Calculated results with some random noise added

According to approximate r2SCAN meta-GGA, interstitial chromium (Cr_i) diffusion in N2OSi2 [Cmc2_1] (orthorhombic, charge state +1, unpaired electrons: 5) has a migration barrier (along [0 0 1]) of 0.2 eV. According to approximate HSE06 hybrid DFT, an oxygen–silicon defect pair (O_N–Si_N) in β-N4Si3 [P6_3/m] has a transition level above valence band (+2/0) of 3.06 eV. According to approximate HSE06 hybrid DFT, Nb migration by the vacancy mechanism in HfO2 [Pca21] (polar orthorhombic, on Hf's site, paired with a vacancy of Hf, charge -3) (remark: The r2SCAN search in the smaller supercell gave a path whose top lies 0.3 eV above this path's highest saddle in that same cell) has a migration barrier (along [0 0 1]) of 2.68 eV. According to approximate HSE06 hybrid DFT, a vacancy–hydrogen defect pair (V_O–H_i) in theta-Al2O3 [C2/m] has a binding energy (positive if they attract) (v_O(+2) + H_i(+1) → v_O–H_i(+3)) of -0.53 eV. At the approximate HSE06 hybrid DFT level, a carbon–lithium defect pair (C_Ga–Li_Ga) in α-GaN shows a binding energy (positive if they attract) (C_Ga(+1) + Li_Ga(-2) → C_Ga–Li_Ga(-1)) of 1.36 eV. According to approximate HSE06 hybrid DFT, a tellurium–vacancy defect pair (Te_As–V_As) in zinc blende AlAs [F-43m] (remark: Te_As–v_As can rearrange into a lower defect) has a binding energy (positive if they attract) (Fermi level at the valence band's top) of -0.96 eV. According to approximate HSE06 hybrid DFT, an aluminum–zinc defect pair (Al_In–Zn_In) in c-In2O3 (remark: the host may rearrange around Al_In–Zn_In(+1)) has a transition level above valence band (+1/0) of 1.1 eV. At the approximate HSE06 hybrid DFT level, Si on Hf's site next to Ti on Hf's site in HfSiO4 [I41/amd] shows a binding energy (positive if they attract) (Si_Hf(-1) + Ti_Hf(-1) → Si_Hf–Ti_Hf(-2)) of -0.26 eV. According to approximate HSE06 hybrid DFT, a zirconium–vacancy defect pair (Zr_Y–V_O) in cubic O3Y2 [Ia-3] (remark: at or just beyond a band edge in HSE06) has a transition level above valence band (-2/-3) of 6.02 eV. According to approximate HSE06 hybrid DFT, As on Si's site next to a vacancy of Si in 4H-SiC [P63mc] (remark: As_Si–v_Si(0) can rearrange into a lower defect; As_Si–v_Si can rearrange into a lower defect; v_Si can rearrange into a lower defect) has a binding energy (positive if they attract) (As_Si(+1) + v_Si(-1) → As_Si–v_Si(0)) of 0.31 eV. At the approximate HSE06 hybrid DFT level, Si on Ge's site next to interstitial H in rutile GeO2 [P42/mnm] shows a binding energy (positive if they attract) (Si_Ge(0) + H_i(+1) → Si_Ge–H_i(+1)) of 0.16 eV. According to approximate HSE06 hybrid DFT, an aluminum–calcium defect pair (Al_Ga–Ca_Ga) in beta-Ga2O3 has a binding energy (positive if they attract) (Fermi level at the conduction band's bottom) of -0.08 eV.